Surrogate-model predictions

surrogate HSE06 predicts that Co on a lattice site complexed with Si on a lattice site in diamond (C) has a binding energy (positive if they attract) (Co_C(+2) + Si_C(0) → Co_C–Si_C(+2)) of -0.29 eV.

estimated HSE06 gives Al incorporated on the C sublattice complexed with interstitial Cl in 4H-SiC a binding energy (positive if they attract) (between neutral defects) of 3.07 eV.

ML-estimated HSE06 gives interstitial N complexed with a native Si interstitial in Si-I a binding energy (positive if they attract) (N_i(-1) + Si_i(0) → N_i–Si_i(-1)) of 2.8 eV.

surrogate HSE06 gives Ga incorporated on the La sublattice complexed with interstitial Na in rhombohedral AlLaO3 [R-3c] a binding energy (positive if they attract) (Fermi level at the conduction band's bottom) of 0.87 eV.

ML-estimated HSE06 predicts that C incorporated on the O sublattice complexed with Fe incorporated on the Si sublattice in α-quartz SiO2 has a binding energy (positive if they attract) (C_O(+2) + Fe_Si(-1) → C_O–Fe_Si(+1)) of 4.54 eV.

ML-estimated HSE06 predicts that Ta incorporated on the Hf sublattice complexed with interstitial vanadium in ferroelectric orthorhombic HfO2 has a binding energy (positive if they attract) (Fermi level at the conduction band's bottom) of -0.38 eV.

surrogate HSE06 predicts that W incorporated on the Mo sublattice complexed with interstitial vanadium in molybdenite (MoS2) [P6_3/mmc] has a binding energy (positive if they attract) (Fermi level at mid-gap) of 0 eV.

ML-HSE06 gives Br incorporated on the O sublattice complexed with Zr incorporated on the Mg sublattice in periclase (MgO) a binding energy (positive if they attract) (Br_O(+1) + Zr_Mg(+1) → Br_O–Zr_Mg(+2)) of -0.31 eV.